A fitted model's guesses (not simulated directly):

We ran ML-r2SCAN on LaSc$_{2}$MgV$_{2}$ (space group P-3m1) and found that its interband ε2 (2 eV) is 22.4. When CaNi9Zr3 (space group C2/m) is calculated with ML-r2SCAN, the interband ε2 (2 eV) is 23.7. We ran ML-r2SCAN on Y$_{4}$Hf$_{3}$Al$_{8}$P$_{3}$Pd$_{10}$Rh$_{2}$ (space group Pm) and found that its interband ε2 (2 eV) is 16.7. When Ca5Cu2Ga (space group I4/mcm) is calculated with ML-r2SCAN, the interband ε2 (2 eV) is 10.8. When Ba$_{4}$Zn$_{4}$N (space group I4/mmm) is calculated with ML-r2SCAN, the interband ε2 (2 eV) is 7.4. When Y$_{2}$MgZr$_{6}$Si$_{4}$ (space group R-3m) is calculated with ML-r2SCAN, the interband ε2 (2 eV) is 17.2. When Mg$_{12}$TaMoRh$_{10}$ (space group P6/mmm) is calculated with ML-r2SCAN, the interband ε2 (2 eV) is 19.2. When BiLa$_{2}$Ga$_{2}$ (space group P4/mbm) is calculated with ML-r2SCAN, the interband ε2 (2 eV) is 20.6. We ran ML-r2SCAN+rVV10 on RuGa (space group P4/nmm) and found that its interband ε2 (2 eV) is 23.8. We ran ML-r2SCAN on SrTaCu$_{2}$As$_{3}$ (space group P-4m2) and found that its interband ε2 (2 eV) is 9.1. When Pt2RhGe4 (space group P-1) is calculated with ML-r2SCAN, the interband ε2 (2 eV) is 22.2. We ran ML-r2SCAN on Be$_{3}$CrSi$_{2}$Ni$_{6}$ (space group P4mm) and found that its interband ε2 (2 eV) is 18.2. We ran ML-r2SCAN on BaSrCa$_{4}$Au$_{4}$ (space group P-3m1) and found that its interband ε2 (2 eV) is 7.5. When Ti$_{3}$P$_{2}$ (space group Pnma) is calculated with ML-r2SCAN, the interband ε2 (2 eV) is 18.7. When Gd$_{3}$Ru (space group Pnma) is calculated with ML-r2SCAN, the interband ε2 (2 eV) is 19.1. We ran ML-r2SCAN on Ba9Ca26Al18Ni3 (space group P4/mmm) and found that its interband ε2 (2 eV) is 12.5. When La2Ir2O7 (space group Fd-3m) is calculated with ML-r2SCAN+U, the interband ε2 (2 eV) is 0.465. When Zr2Ag3Al2 (space group Cmmm) is calculated with ML-r2SCAN, the interband ε2 (2 eV) is 23.0. We ran ML-r2SCAN on LaInTlGe (space group Pmmm) and found that its interband ε2 (2 eV) is 18.3. When Hf$_{4}$PdRh (space group P4/mmm) is calculated with ML-r2SCAN, the interband ε2 (2 eV) is 22.4. We ran ML-r2SCAN+rVV10 on BaMgRhN (space group P4/nmm) and found that its interband ε2 (2 eV) is 9.4. When Pd8GaAl2 (space group C2/m) is calculated with ML-r2SCAN, the interband ε2 (2 eV) is 16.5. When CdIn$_{9}$Sn$_{3}$Au$_{6}$ (space group I4/mmm) is calculated with ML-r2SCAN, the interband ε2 (2 eV) is 21.5. When Hf$_{3}$Pd$_{12}$Hg (space group P4/mmm) is calculated with ML-r2SCAN, the interband ε2 (2 eV) is 36.6.